A machine-learned model estimated all of the following values to approximate the stated functional; they are not calculations or measurements. Some random noise has been added.

We report the ML-predicted DFT-r2SCAN segregation energy (best interface site versus semiconductor bulk, negative values favour pile-up) for Ge occupying one Si site at the plane of contact between PdGe (MnP type) and Si(111) (remark: an idealized interface) as about -0.3 eV.
Our ML-predicted DFT-r2SCAN estimate of the energy of segregation (dopant at the optimal interface site minus dopant in the semiconductor) for interstitial Sc at the interface that Si(110) forms with NiSi2 (fluorite type) (remark: an idealized interface) is -1.5 eV.
Going by ML-predicted DFT-r2SCAN, the segregation energy (final minus initial energy as the dopant leaves the semiconductor interior for the best interface site) for one O atom in an interstitial position at the buried interface of RhTe2-covered Ge(110) (remark: an idealized interface) should be -0.3 eV.
For interstitial Al placed at the Er3Si5-on-Si(110) interface (remark: an idealized interface), we find the ML-predicted DFT-r2SCAN dopant segregation energy (positive if the dopant prefers the semiconductor interior to every interface site) to be -2.54 eV.
Here the interface segregation energy for Sn substituting for Si at the interface of ZrSi on Si(110) (remark: an idealized interface) is given by ML-predicted DFT-r2SCAN as -0.02 eV.
ML-predicted DFT-r2SCAN solute segregation energy (energy with the dopant at its preferred interface site less that with it in the semiconductor) for C on the Si sublattice at the boundary between Si(110) and a film of GdSi2 (remark: an idealized interface): about -1.26 eV.
Question: For an interface between alpha-FeSi2 (tetragonal) and Si(001) containing Mg on a host lattice site (remark: an idealized interface), what is the dopant segregation energy (best interface site relative to the semiconductor interior, negative if the interface is preferred) in ML-predicted DFT-r2SCAN? Answer: -3.64 eV.
